(0001) Ti₅MoN₆ surface (P6₃/mmc)
functional: ML-r2SCAN
specific surface energy: 2.3 J m⁻²

lithium strontium phosphate (LiSrPO₄) (P6₃), (112̄0) facet
functional: ML-r2SCAN
specific surface energy: 0.8 J m⁻²

CaHfAl₂O₆ (Cc)
functional: ML-r2SCAN
bulk elastic modulus: 168 GPa

Ba₅Mg₃Cu₂Se₁₀ (P2)
functional: ML-r2SCAN
estimated energy gap: 0.0 eV

(211) IrSO₄ surface (Im3̄m)
functional: ML-r2SCAN
specific surface energy: 0.2 J m⁻²

FrFeGaF₆ (Imma)
functional: ML-r2SCAN+U
average electron effective mass: 0.5 m_e

(112̄2) HoAl₂ surface (P6/mmm)
functional: ML-r2SCAN
workfunction: 3.8 eV

MgHgSn₂As₄ (I4̄), Ni_Mg defect, under the most favorable growth conditions for the defect
functional: ML-r2SCAN+rVV10 with HSE06 band edges
remark: further charges may be stable
ΔHf (EF = E_VBM + Eg/2): 1.2 eV